Estimated by a model fitted to DFT

crystal  functional  work of separation [J/m²]
film of CuTe(001) (Pmmn) on CuAl(10-1) (C2/m)  estimated r2SCAN+rVV10  0.86
Immm Nb3B4(101) on Pm-3m YbHg(110)  estimated r2SCAN+rVV10  2.67
P6/mmm SrPd5(10-10) on I4/mcm Mo2B(001)  estimated r2SCAN+rVV10  4.41
film of GaSe(0001) (P-6m2) on Bi2O2S(011) (Pnnm)  estimated r2SCAN+rVV10  0.29